* Ni(111) bonded to MoC(10−10) (tungsten carbide structure): ML-r2SCAN+rVV10 (remark: this method failed a lab check) W_sep 4.92 J m-2